Surrogate-model predictions

Pm3̄m TbHg(111) deposited on P6₃/mmc Mo₂GaC(0001) | estimated r2SCAN+rVV10 | work of separation 3.72 J m⁻²
Pd(111) deposited on V₂O₅(001) | estimated r2SCAN+rVV10 (remark: this method failed a lab check: a work of adhesion's change between two substrates) | work of separation 0.8 J m⁻²
Pm3̄m ZrRh₃(110) deposited on R3m NiS(101̄1) | estimated r2SCAN+rVV10 | work of separation 2.95 J m⁻²
Fm3̄m ZrN(100) deposited on Pm3̄m Ni₃Ge(111) | estimated r2SCAN+rVV10 | work of separation 2.66 J m⁻²
Pm3̄m AuZn(111) deposited on P3̄m1 Sb₂Te(0001) | estimated r2SCAN+rVV10 | work of separation 1.03 J m⁻²
Fm3̄m LaBi(100) deposited on F4̄3m BeS(110) | estimated r2SCAN+rVV10 (remark: this method failed a lab check: work of separation) | work of separation 0.37 J m⁻²
R3̄m BaGeF₆(101̄0) deposited on Pna2₁ MgSiN₂(010) | estimated r2SCAN+rVV10 | work of separation 0.78 J m⁻²
Pm3̄m BaMoO₃(110) deposited on Fm3̄m NaCl(100) | estimated r2SCAN+rVV10 (remark: this method failed a lab check: work of separation) | work of separation 0.55 J m⁻²